Approximate values: calculated results with some random noise added.

For Ni(111) bonded to CuAlO$_2$(01$\bar{1}$2) (remark: this method failed a lab check: a work of adhesion's change between two substrates), approximate r2SCAN+rVV10 gives the interfacial cleavage energy as 1.8 J/m2.
The change in electron Schottky barrier height that approximate HSE06 (Ansatz, unrelaxed) assigns to the B_Ge defect (layer 1, site 5, nearest neighbors 4 Ti + 2 Ge) in wide sample 9 of the a-Ti$_{0.50}$(Si,Ge)0.50/Si$_{0.5}$Ge$_{0.5}$ contact is about 0.08 eV.
The approximate PBE0 data give the E(0/-) - E$_{VBM}$ for a Zn substitutional on In (Zn$_\text{In}$) in cubic In$_2$O$_3$ as 1.7 eV.
Question: For Al- or Ga-site Fe at the AlAs-on-GaAs(001) interface (1.56×10¹⁴ cm⁻²), what is the E$_{seg}$ (relative to bulk AlAs) in approximate HSE06? Answer: 0.00 eV.
Our approximate HSE06 with spin–orbit coupling estimate of the conduction band offset ΔE$_c$ (positive if lower in In$_{0.1875}$Al$_{0.8125}$As) for In0.1875Al0.8125As/In0.4375Al0.5625As on InP(110) is about -0.22 eV.
In this work, the change in electron Schottky barrier height for the Si-site B impurity in the amorphous overlayer of Ti$_{0.50}$(Si,Ge)0.50/Si$_{0.5}$Ge$_{0.5}$ contact sample #17 (site #8, neighbors Ti ×7, Ge ×1, Si ×1) at the approximate r2SCAN (VASP, relaxed) level is 0.02 eV.
